Estimated by a model fitted to DFT

Formula, Method, Remark, Result
tetragonal Cu2ZnSnSe4(001)/tetragonal CaHCl(001), ML-r2SCAN+rVV10, -, separation work 0.23 J/m^2
TiAl(101) on tungsten carbide-structured TaN(10−10), ML-r2SCAN+rVV10, "this method has passed no lab check, and failed one on pairs that react", ideal work of separation (W_sep) 3.05 J/m^2
tetragonal NbPd3(001)/rhombohedral Sr2NI(11-20), ML-r2SCAN+rVV10, this method failed a lab check: work of separation, separation work 1.79 J/m^2
Fm-3m ScS(100) on Pnma BiCuS2(001), ML-r2SCAN+rVV10, this method failed a lab check: work of separation, separation work 1.11 J/m^2
monoclinic Pt6Si5(001)/orthorhombic Ni2Ge(100), ML-r2SCAN+rVV10, -, separation work 2.77 J/m^2
Na(110) on RuO2(100), ML-r2SCAN+rVV10, "this method has passed no lab check, and failed one on pairs that react", ideal work of separation (W_sep) 2.02 J/m^2
antiperovskite Ti3InN(111)/rhombohedral Sb2Te3(0001), ML-r2SCAN+rVV10, this method failed a lab check: work of separation, separation work 1.78 J/m^2
tetragonal HfO2(001)/tetragonal ZnCN2(110), ML-r2SCAN+rVV10, -, separation work 0.72 J/m^2
anti-ThCr2Si2-type La2BiO2(101)/hexagonal ZnO(11-20), ML-r2SCAN+rVV10, this method failed a lab check: work of separation, separation work 1.32 J/m^2
Cmcm YSi(010) on Fddd Sc2Te3(001), ML-r2SCAN+rVV10, this method failed a lab check: work of separation, separation work 1.11 J/m^2
TaN(10-10) (P-6m2)/tetragonal SrGa4(112), ML-r2SCAN+rVV10, -, separation work 1.33 J/m^2
orthorhombic Y4C5(110)/AuCu3-type TmIn3(110), ML-r2SCAN+rVV10, -, separation work 1.63 J/m^2